Ca3Se2S (space group No. 164) was studied in ML-HSE06, where its clamped-ion dielectric permittivity ε(∞) equals 4.81.
Na3V2Cl9 (sodium vanadium chloride) (space group No. 42) was studied in ML-HSE06, where its clamped-ion dielectric permittivity ε(∞) equals 2.91.
LiInS2 (lithium indium sulfide) (space group No. 122) was studied in ML-HSE06, on the structure from r2SCAN+rVV10, where its HSE06 electronic dielectric constant equals 4.52.
Cu2SiTeS2 (space group No. 44) was studied in ML-r²SCAN, where its electronic contribution to the dielectric constant from r2SCAN equals 9.6.
Within ML-HSE06, ThCaSb2O8 (space group No. 2) is found to have a clamped-ion dielectric permittivity ε(∞) of 3.70.
Sr5B3S9F (space group No. 62) was studied in ML-r²SCAN, where its clamped-ion dielectric permittivity ε(∞) equals 4.11.
AlV2Cr2Cu3O14 (space group C2) was studied in ML-HSE06, where its clamped-ion dielectric permittivity ε(∞) equals 5.34.
ZnGaAlTeO3 (space group P1) was studied in ML-HSE06, where its clamped-ion dielectric permittivity ε(∞) equals 4.43.
TeSO (space group No. 61) was studied in ML-r²SCAN, where its electronic contribution to the dielectric constant from r2SCAN equals 6.98.
Ga3Na4Ge3O12I sodalite was studied in ML-HSE06, where its clamped-ion dielectric permittivity ε(∞) equals 2.52.
Within ML-HSE06, Ag3SbS3 (space group R3c) is found to have a clamped-ion dielectric permittivity ε(∞) of 7.46.
Within ML-r²SCAN, Sr3NiO4 (space group Pbam) is found to have a clamped-ion dielectric permittivity ε(∞) of 4.29.
Within ML-r²SCAN, N2H8LiInF6 (space group No. 2) is found to have an electronic contribution to the dielectric constant from r2SCAN of 2.16.
Within ML-r2SCANh, K2P2TeO8 (space group P4bm) is found to have a clamped-ion dielectric permittivity ε(∞) of 2.71.
Within ML-HSE06, ordered Hg0.5Zn0.5I2 (space group No. 82) is found to have a clamped-ion dielectric permittivity ε(∞) of 4.56.
Be2CON2 (space group No. 31) was studied in ML-r²SCAN, where its clamped-ion dielectric permittivity ε(∞) equals 3.88.
RbRhTe2 (rubidium rhodium telluride) (space group No. 164) was studied in ML-r2SCAN and r2SCAN+rVV10, where its clamped-ion dielectric permittivity ε(∞) equals 12.1.
Within ML-HSE06, Ho3AsON4 (space group No. 140) is found to have a clamped-ion dielectric permittivity ε(∞) of 6.13.
Within ML-r²SCAN, SrLuAl3O7 (strontium lutetium aluminum oxide) (space group No. 35) is found to have a clamped-ion dielectric permittivity ε(∞) of 3.01.
Within ML-HSE06, CdCu2SiS4 (space group No. 11) is found to have a clamped-ion dielectric permittivity ε(∞) of 5.83.
Within ML-r²SCAN, MgCdSn2O6 (magnesium cadmium tin oxide) (space group No. 146) is found to have an electronic contribution to the dielectric constant from r2SCAN of 4.02.
Within ML-r2SCAN and HSE06, BiCdMg3As3O13 (space group No. 14) is found to have a clamped-ion dielectric permittivity ε(∞) of 3.37.
Within ML-r²SCAN, Pr3SbO7 (space group Cmcm) is found to have a clamped-ion dielectric permittivity ε(∞) of 4.17.
Within ML-HSE06, Tm4CdGeBiTe5Se2 (space group No. 2) is found to have a clamped-ion dielectric permittivity ε(∞) of 10.4.